Estimates, from a fitted model

For each compound: ML-estimated direct gap [eV]; ML-estimated Debye temperature Θ_D [K]; ML-estimated band gap [eV]; ML-estimated thermal conductivity [W/(m K)]
beryllium silicide BeSi$_{2}$: 1.38, 704, 0.60, 28
zinc bismuth tungsten oxide ZnBiW$_{2}$O$_{8}$ [P$\bar{1}$]: 3.59, 309, 3.2, 1.6
CaSO$_{2}$: 4.27, 378, 3.4, 2.8
Cs$_{3}$SiTe$_{3}$: 2.25, 114, 2.4, 0.53
Si0.026Ge0.966Sn0.0075Al0.0005: 0.89, 359, 0.71, 12
Zr$_{4}$Pr$_{3}$S$_{2}$N$_{7}$: 1.98, 422, 2.1, 4.2
Si$_{0.0104}$N$_{0.0156}$Ge$_{0.966}$Sn$_{0.008}$: 0.75, 340, 0.64, 7.9
MgDy2S4: 2.93, 275, 3.1, 2.8
Cs2NaBiBr4.87I1.13 [Fm-3m]: 3.17, 128, 2.4, 0.27
Rb$_{2}$Ge$_{2}$Pd: 1.35, 165, 1.3, 1.0
Ga$_{8}$Ba$_{2}$Si$_{2}$Ge$_{9}$: 0.87, 280, 0.57, 9
K$_{2}$AsC$_{2}$: 2.92, 206, 2.4, 2.1
SnTe$_{0.07}$S$_{0.93}$: 1.14, 216, 1.0, 0.9
silver vanadium selenide Ag$_{3}$VSe$_{4}$ [Pmn2$_{1}$]: 1.41, 147, 1.1, 0.62
rubidium potassium zirconium chloride Rb$_{4}$KZr$_{2}$Cl$_{13}$: 4.82, 177, 4.5, 0.67
copper zinc oxide Cu$_{0.75}$Zn$_{0.25}$O: 1.95, 352, 1.6, 5.1
cesium tetrachloromanganate(II): 5.18, 171, 5.1, 0.8
cesium silver sulfide CsAg$_{5}$S$_{3}$: 1.27, 164, 1.3, 0.23
rubidium bismuth chloride Rb$_{3}$Bi$_{2}$Cl$_{9}$: 3.76, 157, 3.0, 0.37
aluminum nickel sulfide Al$_{2}$NiS$_{4}$: 1.82, 346, 1.5, 4.5
Ge0.16Sn0.84O: 2.40, 281, 1.8, 2.4
BaRbAsSe$_{4}$: 2.03, 152, 2.0, 0.75
Al$_{3}$H$_{18}$Pb$_{3}$Bi$_{2}$Br$_{9}$: 3.48, 135, 2.8, 0.9
CsP$_{2}$O$_{6}$: 7.24, 281, 7.5, 1.7
silver indium tin oxide AgIn$_{0.93}$Sn$_{0.07}$O$_{2}$: 2.90, 293, 3.0, 4.0
BaNdSbS4: 2.30, 234, 2.1, 0.74
lithium bismuth indium sulfide LiBi$_{0.8}$In$_{0.2}$S$_{2}$: 1.94, 243, 1.1, 0.77
CsS4 [Pbcm]: 2.76, 141, 2.5, 0.9
SnRbPS$_{3}$: 2.41, 177, 2.3, 0.73
Cs$_{2}$AgBiI$_{3.51}$Br$_{2.49}$: 2.20, 123, 2.1, 0.30
K3Bi2Cl9: 3.99, 167, 3.1, 0.48
Hg$_{2}$CdAl$_{6}$Te$_{9}$Se$_{3}$: 1.87, 192, 1.9, 1.0